Output of a DFT surrogate for known or invented materials (not calculations).

[ML-r2SCAN+rVV10] amorphous Ba62Hf38 oxide (remark: a learned potential made the glass): density = 6.6 g/cm³
[ML-HSE06] Ag2InAsS4 (space group P1), (101) surface, from the bulk band edges: ionization energy = 5.8 eV
[ML-r2SCAN with HSE06 band edges] Ti3AlC2 on ZnSe(110) (remark: this method failed a lab check): electron barrier = 0.5 eV
[ML-r2SCAN+rVV10] GaPO4 (01−12) covered by Cu (111) (remark: this method failed a lab check): work of separation = 0.9 J/m²